Crystal, Functional, Remark, Electron barrier [eV]
P63/m Nb3Te4(10-10) on Fm-3m CaO(100), ML-r²SCAN+rVV10 with HSE06 band edges, this method failed a lab check, 1.71
R-3m Bi(0001) on a Pnma LaAsTe(001) substrate, ML-r²SCAN+rVV10 with HSE06 band edges, this method failed a lab check, 0.14
P6/mmm YCu5(0001) on a Fd-3m MgAl2O4(111) substrate, ML-r²SCAN+rVV10 with HSE06 band edges, this method failed a lab check, 2.48
Fm-3m NdS(100) on a R-3m RbTmO2(10-14) substrate, ML-r²SCAN+rVV10 with HSE06 band edges, this method failed a lab check; 4f levels left out, 0.83
P213 CoSi(100) on a P213 RuGe(100) substrate, ML-r²SCAN+rVV10 with HSE06 band edges, this method failed a lab check, 0.34
I41md NbAs(001) on a R-3m KHoS2(10-14) substrate, ML-r²SCAN+rVV10 with HSE06 band edges, this method failed a lab check; 4f levels left out, 0.55
P42/mnm RuO2(110) on Fm-3m Li2Te(111), ML-r²SCAN+rVV10 with HSE06 band edges, this method failed a lab check, 2.58
I4/mmm In(101) on a Fm-3m CdO(100) substrate, ML-r²SCAN+rVV10 with HSE06 band edges, this method failed a lab check, -0.99
Fm-3m ScSe(100) on a R-3m CuFeO2(01-12) substrate, ML-r²SCAN+rVV10 with HSE06 band edges, this method failed a lab check, 0.74
Fm-3m Pt(110) on I-42m Cu2CdGeTe4(001), ML-r²SCAN+rVV10 with HSE06 band edges, this method failed a lab check, 0.25
P42/mnm RuO2(110) on an I222 Ag2BaSnS4(001) substrate, ML-r²SCAN+rVV10 with HSE06 band edges, this method failed a lab check, 1.18
Fm-3m Co(111) on a Fm-3m SrO(100) substrate, ML-r²SCAN+rVV10 with HSE06 band edges, this method failed a lab check, 2.12
"P42/mnm RuO2(110) on R-3c InF3(01-12), fit 3", ML-r²SCAN+rVV10 with HSE06 band edges, this method failed a lab check, 1.69
Fm-3m Pt(111) on a P4/mmm Ca3BN3(110) substrate, ML-r²SCAN+rVV10 with HSE06 band edges, this method failed a lab check, 0.84
Pnma TiSi(110) on a P213 RuSi(110) substrate, ML-r²SCAN+rVV10 with HSE06 band edges, this method failed a lab check, 0.41
P63/mmc Mg(0001) on a Fm-3m Rb2SnCl6(111) substrate, ML-r²SCAN+rVV10 with HSE06 band edges, this method failed a lab check, -0.09